Output of a DFT surrogate for real and hypothetical materials (not simulated directly)

compound, space group, case, functional, remark, result
"Mo-Ti-Si metallic glass (13 at.% Ti and 9 at.% Si, balance Mo)", -, -, ML-r2SCAN, a learned potential made the glass, volumetric mass density 8.78 g/cc
Ce2Mg19ZnGaAg(01-11), P-3m1, -, ML-r2SCAN, -, E_surf 0.85 J m-2
"Si0.0625Ge0.9375/In0.5625Ga0.4375P heterostructure, (001) orientation, at the in-plane lattice constant of GaP0.625Sb0.375", -, -, ML-HSE06+SOC, this method failed a lab check, conduction band lineup (In0.5625Ga0.4375P measured from Si0.0625Ge0.9375) 0.19 eV
Zn6SeS5, C2/m, "missing Zn atom (V_Zn), in the growth that favours it most", ML-r²SCAN with HSE06 band edges, further charges may be stable, formation energy ΔEf with the Fermi level at the center of the bandgap 0.29 eV
Fm-3m LaS(100) on F-43m SiGe(110), -, -, ML-r²SCAN+rVV10, this method failed a lab check, work of separation 1.66 J m-2
SrCu2GeS4, I-42m, (001) surface, ML-r2SCAN, -, valence band maximum below the vacuum level 5.33 eV
"a-Te-Sb-Ge-Si (27 at.% Sb, 24 at.% Ge and 15 at.% Si, balance Te)", -, -, ML-r²SCAN+D3, a learned potential made the glass, E_form 0.07 eV/atom
Y16AgGa15O48, P-1, "Zr dopant on an Y site (Zr_Y), in the growth that favours it most", ML-r²SCAN with HSE06 band edges, further charges may be stable, formation energy ΔEf with the Fermi level at the center of the bandgap 0.16 eV
delta-U2Ti(11-22), -, -, ML-r2SCAN, -, E_surf 2.14 J m-2
orthorhombic perovskite GdRhO3(1 2 1), -, from the bulk band edges, ML-r2SCAN, -, valence band maximum below the vacuum level 5.33 eV
Fr3InP2, Ibam, -, ML-r²SCAN+rVV10, -, hole mass 1.21 m₀
Sr8ZnPdRh2, Cmmm, -, ML-r2SCAN, -, modulus of elasticity in shear 12.6 GPa